Properties predicted by machine learning (not calculations)

Compound; Symmetry; Functional; Direct absorption onset at α = 1 μm⁻¹ [eV]
Sr₄Zn₂TeWO₁₂; Fm-3m; ML-r²SCAN shifted to the HSE06 gap; 4.45
Nd₂W₂O₇(SeO₃)₂; P-1; ML-r²SCAN shifted to the HSE06 gap; 4.85
cesium potassium scandium antimonide (Cs₂KScSb₂); Ibam; ML-r²SCAN+rVV10 shifted to the HSE06 gap; 1.93
Na₂TiOS₂; P2₁/c; ML-r²SCAN shifted to the HSE06 gap; 3.68
HfPbO4; I-4m2; ML-r²SCAN shifted to the HSE06 gap; 3.02
RbHIF₇; I-42m; ML-r²SCAN shifted to the HSE06 gap + SOC; 5.94
Sr₂La₂ZnWO₈; C2/m; ML-r²SCAN+U shifted to the HSE06 gap; 1.75
Se₁₅H₁₃ClN₂O; P2₁; ML-r²SCAN+rVV10 shifted to the HSE06 gap; 2.55